{"formula": "carbon (110) (diamond structure)–cobalt aluminide (110) interface", "xc": "ML-r2SCAN+rVV10 with HSE06 band edges", "n-type barrier height [eV]": 4.13}
{"formula": "Fe7Pd3", "sg": "P4/nmm, #129", "xc": "ML-r²SCAN", "remark": "without LO-TO splitting", "top zone-centre optical mode [cm-1]": 291}
{"formula": "Ta2O5", "sg": "C2/c, #15", "case": "(111) face", "xc": "an ML model of the study of adsorption in HSE06 (starting from r2SCAN's structures)", "H adsorption energy (HSE06) [eV]": 0.50}
{"formula": "interface of gallium arsenide with In0.1875Al0.25Ga0.5625As on a (001) GaAs substrate", "xc": "ML-HSE06 + SOC", "remark": "this method failed a lab check", "conduction band step from the first layer to the second layer [eV]": 0.06}
{"formula": "Nb2O5", "sg": "Pmmn, #59", "xc": "ML-r²SCAN", "r2SCAN-calculated ε_inf": 4.85}
{"formula": "KHg(CN)2I", "sg": "Cmcm, #63", "xc": "ML-r2SCAN+rVV10", "predicted energy band gap [eV]": 2.92}
{"formula": "MnSiF6", "sg": "P21/c, #14", "case": "at 300 K", "xc": "ML-r2SCAN+U", "monoisotopic lattice thermal conductivity [W/m-K]": 2.66}
{"formula": "a-Al0.37Ga0.36La0.27O1.327N0.115", "xc": "ML-r²SCAN", "remark": "a learned potential made the glass", "predicted Eg including tail states [eV]": 3.29}
{"formula": "a-Si0.66Al0.29Y0.05O1.569N0.174", "xc": "an ML model of a learned potential", "density ρ [g cm⁻³]": 2.60}
{"formula": "InBrCl2", "sg": "Imma", "xc": "ML-HSE", "predicted energy band gap [eV]": 3.68}
{"formula": "Tl3NpF7", "sg": "Cm, #8", "xc": "ML-r²SCAN", "predicted energy band gap [eV]": 1.91}
{"formula": "Fm-3m BaF2(110) on Cc Cu2SiS3(010)", "xc": "ML-r2SCAN+rVV10", "remark": "this method failed a lab check", "W_sep [J/m²]": 0.66}